Surrogate-model predictions

At the ML-HSE06 hybrid DFT level, the Ga–Be complex (Ga_i–Be_Ga) in α-GaN (remark: shallow levels aren't counted) shows an E(2+/0) - E_VBM of 2.94 eV. According to ML-predicted HSE06 hybrid DFT, the K–Be complex (K_i–Be_C) in 4H-SiC (P63mc) (remark: shallow levels aren't counted) has an E(+/0) - E_VBM of 0.55 eV. According to ML-predicted HSE06 hybrid DFT, the Cd–Ca complex (Cd_Al–Ca_Al) in α-Al2O3 (remark: shallow levels aren't counted) has an E(-/2-) - E_VBM of 1.83 eV. At the estimated HSE06 hybrid DFT level, As on O's site next to Sn on Hf's site in monoclinic HfO2 (P21/c) (remark: shallow levels aren't counted) shows an E(3+/+) - E_VBM of 2.18 eV. At the estimated HSE06 hybrid DFT level, Si on Al's site next to interstitial Mn in wurtzite AlN (P63mc) (remark: shallow levels aren't counted) shows an E(4+/3+) - E_VBM of 0.21 eV. According to surrogate HSE06 hybrid DFT, the vacancy–Hf complex (V_O–Hf_In) in bixbyite In2O3 (Ia-3) (remark: shallow levels aren't counted) has an E(3+/+) - E_VBM of 2.38 eV. At the estimated HSE06 hybrid DFT level, the Zn–Cu complex (Zn_Sc–Cu_Sc) in cubic Sc2O3 (Ia-3) (remark: shallow levels aren't counted) shows an E(2+/+) - E_VBM of 0.24 eV.